Formula; Space group; Method; Static k value
Cl6PbSr2; No. 162; ML-DFT (r2SCAN); 9.9